Estimated by a model fitted to DFT

According to estimated r2SCAN, mobile interstitial Au in charge state -1 in YF3 (orthorhombic) has a kinetic barrier to long-range diffusion of 0.96 eV.
At the ML-r2SCAN level, the interstitial Co atom with charge +1 in BN (zinc-blende) shows an activation energy for migration of 0.93 eV.